About these data: all values are estimated by a machine-learned model of the named method and are neither calculated nor measured. Some random noise has been added.

Question: For one Cr atom in an interstitial position held at a single As4V defect in Si (Fd-3m) (remark: all defects neutral), what is the stepwise interstitial binding energy in ML-estimated HSE06? Answer: 1.5 eV.
Going by ML-estimated r2SCAN+rVV10, the relaxed film-substrate work of separation for the Ca(111)/Ti-ended 211 MAX-type Ti2AlC(0001) interface after the addition of B at a coverage of 1.29 ML (remark: this method has passed no lab check, and failed one on pairs that react) should be 2.7 J/m2.
With the ML-estimated r2SCAN+rVV10 functional, the relaxed film-substrate work of separation for a film of Ru(0001) on fluorite-type CaF2(111) with 7.9 atoms of S per square nanometre at the interface (remark: this method failed a lab check: a work of adhesion's change between two substrates) works out to about 0.3 J/m².
For reference, the ML-estimated HSE06 pairing energy (isolated neutral defects minus neutral pair, positive if bound) for substitutional Cr as a nearest neighbour of interstitial B in Ge is about 2.1 eV.
Question: For Ti2N (relaxed from COD 1100031) on SiGe(001) with Zn on a host lattice site at the interface (remark: an idealized interface), what is the segregation energy in ML-estimated r2SCAN? Answer: -1.7 eV.
The ML-estimated HSE06 functional places the pairwise binding energy for C at a site normally held by Al and Ga substituting for Al in adjacent positions in the α-Al2O3 lattice (remark: all defects neutral) at about 1.1 eV.
Question: For the ErSi (CrB type)/Ge(001) interface with one Nb atom in an interstitial position (remark: an idealized interface), what is the segregation energy (minimum dopant energy over interface sites minus its energy within the semiconductor) in ML-estimated r2SCAN? Answer: -1.85 eV.
Note on the interface between Sb(0001) and TiO2(110) (rutile structure) containing 12.5 atoms/nm² of O (remark: this method failed a lab check: a work of adhesion's change between two substrates): interfacial work of separation (both surfaces relaxed, impurity retained by the one that binds it more strongly) with ML-estimated r2SCAN+rVV10 is about 0.55 J/m2.
Next is interstitial Zn at the GdSi2 (ThSi2 type)/Ge(111) interface (remark: an idealized interface), where ML-estimated r2SCAN puts the interfacial segregation energy at about -2.5 eV.
ML-estimated r2SCAN predicts the bulk-to-interface segregation energy for the Cr3Ge/SiGe(001) heterointerface hosting a single Mn interstitial (remark: an idealized interface) to be -3.06 eV.
